Compound & Space group & System & Theory & Remark & Result \\
\hline
monoclinic Sn2Ti18Zr12Ge3Te10 & P21, #4 & - & ML-r²SCAN & - & shear modulus 63 GPa \\
trigonal Ca3P2O2S6 & P-3m1, #164 & - & ML-r²SCAN & - & hole mass 0.98 m_e \\
monoclinic NiCu2GeS4 & C2, #5 & (100) surface & ML-r²SCAN+rVV10 & - & ionization potential 5.40 eV \\
glassy Si0.79Mg0.13Y0.08O1.052N0.518 & - & - & ML-r²SCAN & a learned potential made the glass & formation energy -2.29 eV/atom \\
YRh5 contact to Si(111), with interfacial P & - & - & ML-r²SCAN & - & interface energy -2.95 J/m² \\
trigonal Y3In5Ge2Mo3 & P3m1, #156 & - & ML-r²SCAN & - & plasma frequency 2.05 eV \\
orthorhombic Th3Ce3N8 & Pnma, #62 & (101) surface, from the bulk band edges & ML-HSE & - & ionization potential 3.91 eV \\
orthorhombic NiMoPa & Imma, #74 & - & ML-r²SCAN & - & estimated band gap 0.00 eV \\